Estimates, from a fitted model

# ML-estimated Debye temperature [K]; ML-estimated mean atomic volume [Å³]
BiB2Ir5 251 13.63
Hf3Sn5 253 22.2
Zr2Ni0.3Fe0.7 246 18.88
As3Hf5 258 19.10
LaV2 180 20.5
FeGa3Lu4 258 21.0
Ba3Br2F16Sn6 203 19.39
GeSi2Ti3 589 15.24
Ba0.06La0.94Os4Sb12 271 23.7
CInV2 477 13.27
PbCu2GeSe4 201 23.7
PtTmY 193 24.0
LaV 171 25.2
GdAlAu0.92Ag0.08 230 20.9
Mn2.15Ir2Pd3B2 292 12.66
Ru3.3Pt0.7 (Pm-3n) 463 13.86
Tb2OsH6 363 10.37
Ge2SiSn2Zn2 261 22.7
LaOs2Sn2 224 21.5
Bi7Co12Er2 238 16.81
Ba2MgSb2 186 36.8
NaMnAs0.8P0.2 286 20.6
K0.97Cs0.03 84.1 76.7
C2GeHf3 445 14.50
F8Hg4MnO 192 14.43
CuCo2As2 324 13.51
InPd4Yb 226 17.15
La3CeTl9Ga6 177 25.0
B4Co5Na 611 9.64
La4Pd4Si3 (C2/c) 218 22.2
N4P3 635 11.52
V0.06Ta0.94 254 17.83